crystal  symmetry  functional  result
Th₂CdZnAs₂N₂  R3̄m  ML-r2SCAN+rVV10  estimated hydrostatic deformation potential of the lowest direct gap (dE/d ln V) -0.2 eV
La₃Sn₅P₂  Ibam  ML-r²SCAN  real permittivity ε′ at 633 nm -1